Calculated results with some random noise added

{"compound": "cubic CaF2", "space_group": "Fm-3m, No. 225", "system": "Pd interstitial migration, fluorite-type, neutral charge state", "method": "approximate r²SCAN", "migration barrier in all three dimensions [eV]": 0.74}
{"compound": "BeO", "space_group": "P63mc", "system": "Zr migration by the interstitial mechanism, wurtzite, charge +4", "method": "approximate HSE06", "remark": "In r2SCAN a form with the displaced host atom further from the guest, or the host further rearranged, lies up to 0.1 eV below the lowest compact form", "migration barrier in all three dimensions [eV]": 1.96}
{"compound": "La2O3", "space_group": "P-3m1", "system": "Zr migration by the vacancy mechanism, hexagonal, on La's site, paired with a vacancy of La, charge -2", "method": "approximate HSE06", "migration barrier in the (0 0 1) plane [eV]": 1.53}
{"compound": "BN", "space_group": "F-43m", "system": "Mg migration by the vacancy mechanism, zinc-blende, on B's site, paired with a vacancy of B, charge -4", "method": "approximate r²SCAN", "remark": "The guest and the vacancy have formal charges of one sign, so they may repel, and be kept together only by the definition", "migration barrier in all three dimensions [eV]": 3.26}
{"compound": "cubic ZnS", "space_group": "F-43m, No. 216", "system": "V_S-mediated N_S diffusion, zinc-blende, 1- charge state", "method": "approximate r²SCAN", "remark": "The lowest form's or the saddle's largest moves, in the smaller cell and then in HSE06, add up to over 0.8 Å, so HSE06's value is less sure", "migration barrier in all three dimensions [eV]": 3.27}
{"compound": "AlAs", "space_group": "F-43m", "system": "S migration by the interstitial mechanism, zinc-blende, charge 0", "method": "approximate HSE06", "migration barrier in all three dimensions [eV]": 1.13}
{"compound": "hexagonal MoS2", "space_group": "P63/mmc, No. 194", "system": "Sn interstitial migration, bulk 2H, 2+ charge state", "method": "approximate r²SCAN", "remark": "r2SCAN's barrier changed by -0.30 eV from the smaller supercell to the larger, so it may not be converged in the cell's size", "migration barrier in the (0 0 1) plane [eV]": 1.36}
{"compound": "monoclinic Ga2O3", "space_group": "C2/m, No. 12", "system": "N interstitial migration, β-phase, 3+ charge state", "method": "approximate r²SCAN", "migration barrier E_m in the [0 1 0] direction [eV]": 0.36}
{"compound": "ZnTe", "system": "V_Zn-mediated Si_Zn diffusion, neutral charge state", "method": "approximate r²SCAN", "migration barrier in all three dimensions [eV]": 2.08}
{"compound": "HfSiO4", "space_group": "I41/amd", "system": "Ti migration by the interstitial mechanism, zircon-type, charge +2, unpaired electrons: 2", "method": "approximate r²SCAN", "migration barrier E_m in the [0 0 1] direction [eV]": 0.09}
{"compound": "InP", "system": "V_In-mediated Ti_In diffusion, 2- charge state", "method": "approximate HSE06", "migration barrier in all three dimensions [eV]": 1.59}
{"compound": "ZnSe", "system": "V_Se-mediated N_Se diffusion, 1- charge state", "method": "approximate r²SCAN", "migration barrier in all three dimensions [eV]": 3.17}